Mg2V2O7 (space group C2/m, No. 12)
functional: ML-HSE06
ε∞: 3.8

ScAgCr2O8 (space group I-4)
functional: ML-r²SCAN
ε∞: 6.6

Gd2HoAgSe2S3 (space group P2_12_12_1, No. 19)
functional: ML-r²SCAN
ε∞: 7.8

BaHo3InAg2O8 (space group Cmc2_1, No. 36)
functional: ML-HSE06
ε∞: 4.1

RbLaIn4I8 (space group P1)
functional: ML-r²SCAN
high-frequency dielectric constant ε∞ (r2SCAN): 5.4

Mn6CrO7 (space group C2/m, No. 12)
functional: ML-r²SCAN
high-frequency dielectric constant ε∞ (r2SCAN): 5.4

VNi4AsO9 (space group Pbam)
functional: ML-r2SCAN+U and HSE06
ε∞: 4.8

Ba(IO3)2 (space group C2/c, No. 15)
functional: ML-r2SCANh
ε∞: 3.2

Ca5CuO6 (space group C2/m, No. 12)
functional: ML-r²SCAN
ε∞: 4.2

KInO2 (space group R-3m)
functional: ML-r²SCAN
ε∞: 3.5

Ta2NbSbO10 (space group Pnma, No. 62)
functional: ML-r²SCAN
high-frequency dielectric constant ε∞ (r2SCAN): 4.3

SrZnO2 (space group P3_121, No. 152)
functional: ML-HSE06, on the structure from r2SCAN0
high-frequency dielectric constant (HSE06): 3.4

Ba3SrCa8H24 (space group P2_1/c, No. 14)
functional: ML-r2SCAN and HSE06
ε∞: 3.8

SrTiF6 (space group R-3, No. 148)
functional: ML-r2SCAN and HSE06
ε∞: 2.0

NiTcSe3 (space group R-3, No. 148)
functional: ML-HSE06, on the structure from r2SCAN+U
ε∞: 16

MgCa4O5 (space group C2/m)
functional: ML-r2SCANh
ε∞: 3.4